# Surrogate-model predictions for real and hypothetical materials (not simulated directly)

According to ML-r²SCAN+rVV10, Cd(0001) on KBr(110) (rock salt structure) (remark: this method failed a lab check) has a work of interfacial separation per unit area of 0.31 J m-2.

According to ML-r²SCAN+rVV10, Rh(111) on B-terminated W2B(001) (CuAl2 structure) (remark: this method failed a lab check) has a work of interfacial separation per unit area of 5.01 J m-2.

At the ML-r²SCAN+rVV10 level, Zn(0001) on Nb2C(0001) (anti-CdI2 structure) (remark: this method failed a lab check) shows a work of interfacial separation per unit area of 3.44 J m-2.

At the ML-r²SCAN+rVV10 level, AgMg(110) on HfN(110) (rock salt structure) (remark: this method failed a lab check) shows a work of interfacial separation per unit area of 2.46 J m-2.

According to ML-r²SCAN+rVV10, CuPd(110) on Ta2C(01−12) (anti-CdI2 structure) (remark: this method failed a lab check) has a work of interfacial separation per unit area of 3.88 J m-2.

According to ML-r²SCAN+rVV10, Cu(001) on ReB2(11−20) (rhenium diboride structure) (remark: this method failed a lab check) has a work of interfacial separation per unit area of 4.06 J m-2.

At the ML-r²SCAN+rVV10 level, Ni(111) on WSi2(101) (molybdenum disilicide structure) (remark: this method failed a lab check) shows a work of interfacial separation per unit area of 4.28 J m-2.

According to ML-r²SCAN+rVV10, RuAl(110) on ScN(001) (rock salt structure) (remark: this method failed a lab check) has a work of interfacial separation per unit area of 1.95 J m-2.

According to ML-r²SCAN+rVV10, Sc(0001) on BN(0001) (layered boron nitride structure) (remark: this method failed a lab check) has a work of interfacial separation per unit area of 0.75 J m-2.

At the ML-r²SCAN+rVV10 level, W(110) on TaN(001) (rock salt structure) (remark: this method failed a lab check) shows a work of interfacial separation per unit area of 3.99 J m-2.

According to ML-r²SCAN+rVV10, Ta(110) on TiSi(210) (FeB structure) (remark: this method failed a lab check) has a work of interfacial separation per unit area of 4.02 J m-2.

At the ML-r²SCAN+rVV10 level, Zr(0001) on Ta-terminated TaN(10−11) (tungsten carbide structure) (remark: this method failed a lab check) shows a work of interfacial separation per unit area of 4.01 J m-2.

According to ML-r²SCAN+rVV10, Ti(0001) on MoSi2(001) (molybdenum disilicide structure) (remark: this method failed a lab check) has a work of interfacial separation per unit area of 4.74 J m-2.

According to ML-r²SCAN+rVV10, Ga(010) on CaO(001) (rock salt structure) (remark: this method failed a lab check) has a work of interfacial separation per unit area of 0.66 J m-2.

According to ML-r²SCAN+rVV10, Nb(110) on B-ended ScB2(11−21) (aluminium diboride structure) (remark: this method failed a lab check) has a work of interfacial separation per unit area of 5.24 J m-2.

At the ML-r²SCAN+rVV10 level, Mg(0001) on LaInO3(001) (orthorhombic perovskite structure) (remark: this method failed a lab check) shows a work of interfacial separation per unit area of 1.75 J m-2.

According to ML-r²SCAN+rVV10, K(110) on ThO2(110) (fluorite structure) (remark: this method failed a lab check) has a work of interfacial separation per unit area of 0.59 J m-2.

According to ML-r²SCAN+rVV10, Rh(001) on Ga2O3(100) (β-gallia structure) (remark: this method failed a lab check) has a work of interfacial separation per unit area of 1.19 J m-2.

According to ML-r²SCAN+rVV10, NiAl(110) on TiO2(001) (anatase structure) (remark: this method failed a lab check) has a work of interfacial separation per unit area of 1.16 J m-2.

At the ML-r²SCAN+rVV10 level, Bi(0001) on MgSiN2(100) (β-NaFeO2 structure) (remark: this method failed a lab check) shows a work of interfacial separation per unit area of 0.62 J m-2.

At the ML-r²SCAN+rVV10 level, Sb(0001) on TiAl-terminated Ti3AlN(001) (antiperovskite structure) (remark: this method failed a lab check) shows a work of interfacial separation per unit area of 1.43 J m-2.

According to ML-r²SCAN+rVV10, Os(0001) on GaPO4(01−12) (berlinite structure) (remark: this method failed a lab check) has a work of interfacial separation per unit area of 1.39 J m-2.

At the ML-r²SCAN+rVV10 level, Au(111) on MgF2(110) (rutile structure) (remark: this method failed a lab check) shows a work of interfacial separation per unit area of 0.45 J m-2.

At the ML-r²SCAN+rVV10 level, Fe(110) on Ga-terminated Ti2GaC(0001) (211 MAX structure) (remark: this method failed a lab check) shows a work of interfacial separation per unit area of 3.85 J m-2.